ML estimates (not calculations):

We ran ML-r²SCAN on the B impurity in Ta at T = 450 K and found that its grain boundary segregation free energy is -2.7 eV.
We ran ML-r2SCAN+rVV10 on Si25Sb24S51 glass (remark: a learned potential made the glass) and found that its mass density is 3.0 g/cm3.
When the In0.5625Al0.1875Ga0.25As0.625P0.375/In0.5625Al0.4375As0.375Sb0.625 heterojunction, coherently strained to (001)-oriented InP is calculated with ML-HSE06 + SOC (remark: this method failed a lab check), the valence band step from In0.5625Al0.4375As0.375Sb0.625 to In0.5625Al0.1875Ga0.25As0.625P0.375 is -0.8 eV.
When Rb4ZnP2 (R-3m, no. 166) is calculated with ML-HSE06, the high-frequency dielectric constant is 4.2.
When the interface between a-In0.6Si0.4O1.46N0.16 and Ge is calculated with ML-r2SCAN with hybrid band edges (remark: a learned potential made the glass; this method failed a lab check), the conduction-edge offset (In0.6Si0.4O1.46N0.16 relative to Ge) is 0.5 eV.
We ran ML-r2SCAN+rVV10 on Cd2ZnI6 (10-10) (P-31m, no. 162) and found that its surface energy is 0.2 J/m2.
We ran ML-r2SCAN+U on MnSe2O8 (C2/c) and found that its conduction-band effective mass is 7 m_e.
We ran ML-PBEsol on LiMgHfB6 (0001) (P-6m2, no. 187) and found that its WF is 2.9 eV.
We ran ML-HSE06 on ScZr2Te2 (I4/mmm, no. 139) and found that its predicted band-gap energy is 0.0 eV.
We ran ML-r2SCAN+rVV10 with HSE06 band edges on cubic ZnTe (110) covered by orthorhombic Ge2ON2 (110) and found that its valence band step from ZnTe to Ge2ON2 is -2.1 eV.
We ran ML-r2SCAN+rVV10 on face-centered cubic Au (100) on top of tetragonal InGaSb2 (100) [zincblende (110)] (remark: this method failed a lab check) and found that its work of interfacial separation is 1.5 J/m2.
When Zr3Co8Ni (21-31) (R3m, no. 160) is calculated with ML-RPBE, the RPBE adsorption energy of O is -1.7 eV.
When Be19CrO20 (P-4m2, no. 115) is calculated with ML-r2SCAN+U, the G is 148 GPa.
When the α-Ga2O3 (11-20)–RhPb interface is calculated with ML-r2SCAN with HSE06 band edges (remark: this method failed a lab check), the barrier height ΦBn is 0.8 eV.
When the O-terminated diamond (110)–HfGa3 interface is calculated with ML-r²SCAN, the interfacial energy is -2.4 J/m2.
We ran ML-r²SCAN on the (110) surface of C2HN3 (Cmc21) and found that its surface energy is 1.3 J/m2.
We ran ML-r2SCAN with hybrid band edges on the interface between a-Al0.9Ba0.1O1.05P0.26 and 4H-SiC (remark: a learned potential made the glass; this method failed a lab check) and found that its conduction-edge offset (Al0.9Ba0.1O1.05P0.26 relative to 4H-SiC) is 1.0 eV.
We ran an ML model of a dielectric-dependent hybrid + SOC on β-Al0.75In0.5Ga0.75O3/β-In0.25Ga1.75O3 on β-Al0.25In0.25Ga1.5O3(−201) (remark: this method failed a lab check) and found that its valence band step from β-In0.25Ga1.75O3 to β-Al0.75In0.5Ga0.75O3 is 0.1 eV.
We ran ML-r²SCAN on BiRhTeO6 (P-31c, no. 163) and found that its conduction-band effective mass is 1.0 m_e.
We ran ML-r²SCAN on Mg16InAl12 (Cm, no. 8) and found that its formation energy is 0.0 eV per atom.
When bilayer CoCN2H3 is calculated with ML-r2SCAN+rVV10 (remark: this method failed a lab check), the interlayer separation energy is 0.41 J/m2.
When Se8H18BBr2BiO2 (P-1) is calculated with ML-r2SCAN+rVV10, the conduction-band effective mass is 1.3 m_e.
We ran ML-r2SCAN+rVV10 with HSE06 band edges on tetragonal NbAs (001)/B3 BeTe (110) (remark: this method failed a lab check) and found that its barrier height ΦBn is 1.4 eV.
When RbTl2In2 (110) (I4/mmm, no. 139) is calculated with ML-r²SCAN, the WF is 3.3 eV.
We ran ML-HSE06 on a bromine-for-sulfur substitution in emplectite (BiCuS2) (remark: further charges may be stable) and found that its (+1/0) defect level above the top of the valence band is 1.3 eV.
We ran ML-r²SCAN on Ti2Nb3Ge20Pt9Au6 (P1) and found that its predicted band-gap energy is 0.0 eV.
When HgMgS2 (I-42d, no. 122) is calculated with ML-r²SCAN, the effective mass of holes is 1.3 m_e.
When BiGdGe3 (101) (Cmcm, no. 63) is calculated with ML-r²SCAN, the surface energy is 0.6 J/m2.
When As18In12Se48Te22 glass is calculated with ML-r2SCAN+rVV10 (remark: a learned potential made the glass), the elastic modulus is 20 GPa.
We ran ML-r2SCAN+U on LiCrW2O8 (C2/c, no. 15) and found that its orientation-averaged linear expansion coefficient α(300 K) is 9 ppm/°C.
When Zr(CN2)2 (Pbcn) is calculated with ML-r2SCAN+rVV10, the G is 19 GPa.
When the Ni–La antisite pair in NiLa2Se4 (Fd-3m, no. 227) (charge: 0) is calculated with ML-r²SCAN, the ΔE for site exchange of a nearby atom pair is 2.3 eV.